- ordered Rb0.5K1.5OsO3 (P-3, trigonal), Pm(Os), at the chemical potential limit most favorable to the defect: ML-r2SCAN with HSE06 band edges (remark: further charges may be stable) energy of defect formation with the Fermi level at the gap centre 3.14 eV
- BeCdGe2P4 (P-1, triclinic), v(Be), at the chemical potential limit most favorable to the defect: ML-r2SCAN with HSE06 band edges (remark: further charges may be stable) energy of defect formation with the Fermi level at the gap centre 1.50 eV
- Cd3In6Te2Se9S (I4, tetragonal), v(In), at the chemical potential limit most favorable to the defect: ML-r2SCAN+rVV10 with HSE06 band edges (remark: further charges may be stable) energy of defect formation with the Fermi level at the gap centre 1.98 eV
- Ba2SnS4 (I4/mmm, tetragonal), Ba(i), at the chemical potential limit most favorable to the defect: ML-r2SCAN with HSE06 band edges (remark: further charges may be stable) energy of defect formation with the Fermi level at the gap centre 1.60 eV
- KSbS2 (P-1, triclinic), Sn(Sb), at the chemical potential limit most favorable to the defect: ML-r2SCAN+rVV10 with HSE06 band edges (remark: further charges may be stable) energy of defect formation with the Fermi level at the gap centre 0.41 eV
- Ca2LaNbO6 (Pc, monoclinic), Mg(La), at the chemical potential limit most favorable to the defect: ML-r2SCAN with HSE06 band edges (remark: further charges may be stable) energy of defect formation with the Fermi level at the gap centre 0.70 eV
- In4AsP3 (Amm2), O on P's site, in the growth that favours it most: ML-r2SCAN+rVV10 with HSE06 band edges (remark: further charges may be stable) energy of defect formation with the Fermi level at the gap centre 1.51 eV
- Au3NbTe4 (P-43m, cubic), W(Nb), at the chemical potential limit most favorable to the defect: ML-r2SCAN+rVV10 with HSE06 band edges (remark: further charges may be stable) energy of defect formation with the Fermi level at the gap centre 1.56 eV
- Cu2ZnGeSe2S2 (Pmn21, orthorhombic), In(i), at the chemical potential limit most favorable to the defect: ML-r2SCAN with HSE06 band edges (remark: further charges may be stable) energy of defect formation with the Fermi level at the gap centre 3.36 eV
- Cu2InAlSe4 (I-4), interstitial Li: an ML model of the study of a defect (r2SCAN, against HSE06's band edges) (remark: further charges may be stable) ΔEf of the defect at midgap under optimal growth conditions for its formation 0.84 eV
- TlTaS3 (Pnma, orthorhombic), v(S), at the chemical potential limit most favorable to the defect: ML-r2SCAN with HSE06 band edges (remark: further charges may be stable) energy of defect formation with the Fermi level at the gap centre -0.06 eV
- TePbO4 (Cc), Mn on Te's site: an ML model of the study of a defect (r2SCAN, against HSE06's band edges) (remark: further charges may be stable) ΔEf of the defect at midgap under optimal growth conditions for its formation 1.53 eV
- IrSb2 (P21/c), Sn on Sb's site, in the growth that favours it most: ML-r2SCAN with HSE06 band edges (remark: further charges may be stable) energy of defect formation with the Fermi level at the gap centre 0.10 eV
- MgTiO3 (R3c), In on Ti's site, in the growth that favours it most: ML-r2SCAN with HSE06 band edges (remark: further charges may be stable) energy of defect formation with the Fermi level at the gap centre 0.79 eV
- La14WO24 (P1), interstitial Li: an ML model of the study of a defect (r2SCAN, against HSE06's band edges) (remark: further charges may be stable) ΔEf of the defect at midgap under optimal growth conditions for its formation -0.42 eV
- LaCuTeS (P21/c, monoclinic), Mg(Cu), at the chemical potential limit most favorable to the defect: ML-r2SCAN with HSE06 band edges (remark: further charges may be stable) energy of defect formation with the Fermi level at the gap centre 0.92 eV